Estimated by a model fitted to DFT

When a complex of vanadium in an interstitial position and substitutional Mg in Si is calculated with ML-predicted HSE06, the binding energy (positive if they attract) (Fermi level at the valence band's top) is 1.56 eV.

When Cuᵢ-P_N in sinoite (Si₂N₂O) is calculated with surrogate HSE06, the binding energy (positive if they attract) (P_N(0) + Cu_i(+1) → P_N–Cu_i(+1)) is 0.53 eV.